Output of a DFT surrogate for known or invented materials (not calculations).

| Crystal | Theory | Remark | Threshold voltage shift [V] |
|---|---|---|---|
| amorphous SiO2/HfO2 with an oxide layer of 75% Ta and 25% Ag | ML-r2SCAN | a learned potential made the glass; this method failed a lab check; the HfO2 is largely crystalline | -0.496 |
| amorphous SiO2/HfO2 with a mixed-oxide dipole layer (50% Be, 50% Tm) | ML-r2SCAN | a learned potential made the glass; this method failed a lab check; the HfO2 is largely crystalline | -0.133 |
| amorphous SiO2/HfO2 with a mixed-oxide dipole layer (75% P, 25% Lu) | ML-r2SCAN | a learned potential made the glass; this method failed a lab check; the HfO2 is largely crystalline | -0.378 |
| amorphous SiO2/HfO2 with a mixed-oxide dipole layer (50% Eu, 50% Y) | ML-r2SCAN | a learned potential made the glass; this method failed a lab check; the HfO2 is largely crystalline | -0.417 |
| amorphous SiO2/HfO2 with a mixed-oxide dipole layer (50% P, 50% Sc) | ML-r2SCAN | a learned potential made the glass; this method failed a lab check; the HfO2 is largely crystalline | -0.279 |
| amorphous SiO2/HfO2 with a mixed-oxide dipole layer (75% Tc, 25% Be) | ML-r2SCAN | a learned potential made the glass; this method failed a lab check; the HfO2 is largely crystalline | -0.149 |
| amorphous SiO2/HfO2 interface with 10.9×10¹⁴ cations per cm² (50% Al, 50% Mg) added as an oxide layer | ML-r2SCAN | a learned potential made the glass; this method failed a lab check; the HfO2 is largely crystalline | -0.129 |
| amorphous SiO2/HfO2 with a mixed-oxide dipole layer (50% Ta, 50% Sn) | ML-r2SCAN | a learned potential made the glass; this method failed a lab check; the HfO2 is largely crystalline | -0.164 |